amorphous Al69Te9S22 (at.%)
functional: ML-r²SCAN+rVV10
remark: a learned potential made the glass
Young's modulus of elasticity: 69 GPa

amorphous Sr0.41B0.34Bi0.25O0.65N0.43
functional: ML-r²SCAN+rVV10
remark: a learned potential made the glass
Young's modulus of elasticity: 43.3 GPa

amorphous Si77B23 oxynitride with 70% N
functional: ML-r²SCAN+rVV10
remark: a learned potential made the glass
Young's modulus of elasticity: 187 GPa

amorphous SiO2–K2O–B2O3 (82.4 mol% SiO2, 12.9 mol% K2O, 4.7 mol% B2O3)
functional: ML-r²SCAN+rVV10
remark: a learned potential made the glass
Young's modulus of elasticity: 41.1 GPa

amorphous In32Ge18Te12S38 (at.%)
functional: ML-r²SCAN+rVV10
remark: a learned potential made the glass
Young's modulus of elasticity: 36.5 GPa

amorphous Ge12Sb11Se77 (at.%)
functional: ML-r²SCAN+rVV10
remark: a learned potential made the glass
Young's modulus of elasticity: 14.6 GPa

amorphous Ta61Co19Ti17S3 oxide
functional: ML-r²SCAN+rVV10
remark: a learned potential made the glass
Young's modulus of elasticity: 93 GPa

amorphous ZnO–In2O3–WO3 (67.1 mol% ZnO, 22 mol% In2O3, 11 mol% WO3)
functional: ML-r²SCAN+rVV10
remark: a learned potential made the glass
Young's modulus of elasticity: 94 GPa

amorphous HfO2–SiO2–MgO–TiO2 (41 mol% HfO2, 35 mol% SiO2, 15 mol% MgO, 9 mol% TiO2)
functional: ML-r²SCAN+rVV10
remark: a learned potential made the glass
Young's modulus of elasticity: 108 GPa

amorphous CaO–SiO2 (52 mol% CaO, 48 mol% SiO2)
functional: ML-r²SCAN+rVV10
remark: a learned potential made the glass
Young's modulus of elasticity: 72 GPa

amorphous Ge47Si22Se31 (at.%)
functional: ML-r²SCAN+rVV10
remark: a learned potential made the glass
Young's modulus of elasticity: 57 GPa

amorphous Ge53Sb11Te9Se27 (at.%)
functional: ML-r²SCAN+rVV10
remark: a learned potential made the glass
Young's modulus of elasticity: 38.8 GPa

amorphous Ta53P47
functional: ML-r2SCAN
remark: a learned potential made the glass; the modulus is about 15% above a fully relaxed glass's
Young's modulus of elasticity: 185 GPa

amorphous Ge0.41Hf0.35Sc0.24O0.75N0.75
functional: ML-r²SCAN+rVV10
remark: a learned potential made the glass
Young's modulus of elasticity: 134 GPa

amorphous Al5Te13S82 (at.%)
functional: ML-r²SCAN+rVV10
remark: a learned potential made the glass
Young's modulus of elasticity: 12.7 GPa

amorphous Ge26Si9Te65 (at.%)
functional: ML-r²SCAN+rVV10
remark: a learned potential made the glass
Young's modulus of elasticity: 21.0 GPa